HfInTe (P4/nmm) by ML-DFT (r2SCAN) -> imaginary part of the interband dielectric function at 1.25 eV 12.3
SnBa₂ (Pnma), N dopant on a Sn site (N_{Sn}) by ML-r2SCAN with HSE06 band edges (remark: further charges may be stable) -> charge-state transition level (+1/0) under the CBM 0.08 eV
Al6V3Fe9Ni3Ag5 (Cmm2) by ML-DFT (r2SCAN) -> shear wave velocity 2.83 km/s
BiSr₂N₂ (I4₁/amd) by ML-DFT (r2SCAN) -> highest phonon frequency ω_max 962 cm⁻¹
Pd₄Sn₅Ag₄In₅Ca₄ (Pmm2) by ML-DFT (r2SCAN) -> αs (opaque sample) 36.0 %
Ga₄CaSr₂K₂As₇ (P1̄) by ML-r2SCAN + SOC -> VB spin-splitting coefficient α 0.0000 eV Å
FeZnB4 (R-3m) by ML-DFT (r2SCAN) -> energy advantage of parallel spin alignment over the best alternative arrangement -18 meV per magnetic atom
InAsS₄ (I4̄) by ML-DFT (r2SCAN) -> predicted minimum direct energy gap 2.37 eV
C8H8Cl2O4S (P-1) by ML-r2SCAN+rVV10 shifted to the HSE06 gap -> optical anisotropy Δn in the long-wavelength limit 0.31
CoV₂B₃ (Cmcm) by ML-DFT (r2SCAN) -> max. atomic-sphere spin moment ms 0.82 μB
RhRuFeSi (F4̄3m) by ML-DFT (r2SCAN) -> bare conduction-electron plasma energy Ep 4.20 eV
Ti₅Al₂ (P2₁/c) by ML-DFT (r2SCAN) -> ν 0.275
Y₂Si₉W₃C₁₄ (Cmc2₁) by ML-DFT (r2SCAN) -> modulus of elasticity in tension 382 GPa
Al₂Er₃ (P4₂/mnm) by ML-DFT (r2SCAN) -> imaginary part of the interband dielectric function at 0.5 eV 65
BaZnOS (Cmcm) by ML-HSEsol -> average volume per atom 18.9 Å³/atom
HfTiAl4 (Pmmm) by ML-DFT (r2SCAN) -> average sound speed v_avg 4.42 km/s